Compound; Symmetry; Method; Im ε_inter at ħω = 1.25 eV
Hf₃Zn; #71; ML-r²SCAN; 31